Calculated results with some random noise added

## α-Al₂O₃ (R3̄c), pair made of a substitutional gallium impurity at the aluminum site and an oxygen self-interstitial
approximate HSE06 results
binding energy (positive if they attract) (Fermi level at mid-gap): -0.23 eV

## wurtzite ZnO (P63mc), Al on Zn's site next to Cu on Zn's site
approximate HSE06 results
binding energy (positive if they attract) (Al_Zn(+1) + Cu_Zn(0) + e⁻ → Al_Zn–Cu_Zn(0)): 0.18 eV

## baddeleyite-type HfO₂, pair made of a substitutional magnesium impurity at the hafnium site and a substitutional zirconium impurity at the hafnium site
approximate HSE06 results
remark: the host may rearrange around Mg_Hf–Zr_Hf(+1); a lower state of Mg_Hf–Zr_Hf(+1) may be missing; the host may rearrange around Mg_Hf(+1)
binding energy (positive if they attract) (Mg_Hf(+1) + Zr_Hf(0) → Mg_Hf–Zr_Hf(+1)): 0.31 eV

## 3C-SiC (F4̄3m), pair made of a substitutional boron impurity at the carbon site and a substitutional boron impurity at the silicon site
approximate HSE06 results
binding energy (positive if they attract) (Fermi level at the conduction band's bottom): -0.8 eV

## wurtzite GaN, pair made of a substitutional fluorine impurity at the nitrogen site and a substitutional magnesium impurity at the gallium site
approximate HSE06 results
binding energy (positive if they attract) (Fermi level at the conduction band's bottom): 1.2 eV

## β-Ga2O3 (C2/m), Li on Ga's site next to Zn on Ga's site
approximate HSE06 results
remark: the host may rearrange around Li_Ga–Zn_Ga(+1)
binding energy (positive if they attract) (Li_Ga(+1) + Zn_Ga(0) → Li_Ga–Zn_Ga(+1)): 1.3 eV

## α-quartz SiO₂, pair made of a substitutional tin impurity at the silicon site and a potassium interstitial
approximate HSE06 results
binding energy (positive if they attract) (Sn_Si(0) + K_i(+1) → Sn_Si–K_i(+1)): 0.23 eV

## MgO (Fm-3m), B on Mg's site next to Na on Mg's site
approximate HSE06 results
binding energy (positive if they attract) (B_Mg(+1) + Na_Mg(0) → B_Mg–Na_Mg(+1)): 1.18 eV

## BN (F-43m), S on N's site next to Si on B's site
approximate HSE06 results
binding energy (positive if they attract) (between neutral defects): 0.63 eV

## diamond cubic Si (Fd3̄m), pair made of an aluminum substitutional and a gallium substitutional
approximate HSE06 results
binding energy (positive if they attract) (Al_Si(-1) + Ga_Si(-1) → Al_Si–Ga_Si(-2)): -0.43 eV

## monoclinic InGaZnO₄ (P2/m), pair made of a substitutional hafnium impurity at the indium site and a gallium-site vacancy, ordered arrangement of the alloy atoms
approximate HSE06 results
remark: the host may rearrange around Hf_In–v_Ga(+1); Hf_In–v_Ga can rearrange into a lower defect; the host may rearrange around v_Ga(0); v_Ga can rearrange into a lower defect
binding energy (positive if they attract) (Hf_In(+1) + v_Ga(0) → Hf_In–v_Ga(+1)): 0.71 eV

## w-AlN, pair made of a substitutional germanium impurity at the aluminum site and a substitutional sulfur impurity at the nitrogen site
approximate HSE06 results
binding energy (positive if they attract) (Fermi level at the conduction band's bottom): 1.03 eV